These calculated values have been blurred a little, so none is exact.

System: the v_{O}-v_{O} associate in cubic Sc2O3; functional: approximate r²SCAN; charge-state transition level (4+/3+) referenced to the VBM: about 2.1 eV.
Within the approximate HSE approximation, the charge-state transition level (3+/2+) referenced to the VBM for the v_{N}-v_{Al} associate in wurtzite AlN takes the value about 0.86 eV.
For the charge-state transition level (4+/2+) referenced to the VBM for Ba on Hf's site next to C on O's site in monoclinic HfO2 (P21/c) (remark: the host may rearrange around Ba_Hf–C_O(+4); Ba_Hf–C_O(+4) may not be converged), the approximate HSE value is about 2.35 eV.
At the approximate PBE0 level, the charge-state transition level (+/0) referenced to the VBM for Ge on Y's site next to N on O's site in cubic Y2O3 (Ia-3) is 2.11 eV.
We report the approximate HSE charge-state transition level (2+/0) referenced to the VBM for the H_{i}-F_{S} associate in 2H-MoS2 (P63/mmc) as -0.27 eV.
As for the v_{As}-C_{As} associate in B3 AlAs, the charge-state transition level (0/2−) referenced to the VBM with approximate r²SCAN comes out at about 1.70 eV.
For the H_{i}-v_{N} associate in beta-Si3N4 (remark: the host may rearrange around v_N–H_i(0)), approximate PBE0 gives the charge-state transition level (0/2−) referenced to the VBM as about 3.93 eV.
The approximate HSE data give the charge-state transition level (3−/4−) referenced to the VBM for Mg on Ga's site next to a vacancy of Ga in beta-Ga2O3 (C2/m) (remark: Mg_Ga–v_Ga(-3) may not be converged; Mg_Ga–v_Ga(-4) may not be converged; Mg_Ga–v_Ga can rearrange into a lower defect) as 2.50 eV.
Approximate HSE charge-state transition level (+/0) referenced to the VBM for the Mg_{Si}-B_{Si} associate in 4H-SiC (remark: B_Si–Mg_Si can rearrange into a lower defect): 0.1 eV.
